Estimates, from a fitted model

For each compound: ML-estimated high-frequency relative permittivity; ML-estimated rigidity modulus [GPa]; ML-estimated energy gap [eV]
LiNbSiO₅ | 3.68 60 4.4
ScRbSe₂ | 5.6 26.4 2.4
I2O7 | 3.90 23.7 3.1
EuI3 | 5.5 8.4 1.7
BiMo₂F₁₅ | 2.57 10.2 3.8
Si3(GdO3)4 | 3.46 61 6.6
AlPS₀.₆O₃.₄ | 2.43 22.5 6.4
Ba4GdZr2F19 | 2.33 26.2 8.0
Y₂Te₄SCo₂ | 13.5 25.3 0.36
CsSmHgTe₃ | 7.1 11.9 1.7
Li₂Al₄TeO₁₀ | 3.02 91 5.3
Na₇Ga₃B₈O₂₀ | 2.43 29.2 4.0
MgTiS3 | 8.5 35.0 1.3
Al₀.₇₄In₀.₂₆N | 4.61 103 3.9
SrBe₂As₂ | 8.7 49.4 1.4
RbSe | 3.37 7.4 1.9
Al0.16Ga0.84N | 4.90 115 3.7
HfH₄ (C2/c, monoclinic) | 7.0 57 2.7
Yb₆Ni₂Hg₃S₁₄ | 7.9 27.0 1.4
KGaS₂ | 4.07 14.3 3.7
TcSBr₈ | 5.4 5.7 1.7
Be₀.₇Zn₀.₃As₂ | 10.2 45.0 1.3
Y0.78In0.22N | 7.7 103 2.0
BaFeAsO | 9.4 36.0 0.42